Rough figures, taken from calculations and perturbed at random

monoclinic HfO2 in P21/c, Zr on Hf's site next to interstitial H by approximate HSE06 hybrid DFT → binding energy of the complex for Zr_Hf^{0} + H_i^{1+} -> (Zr_Hf–H_i)^{1+} (energy released on pairing) 0.05 eV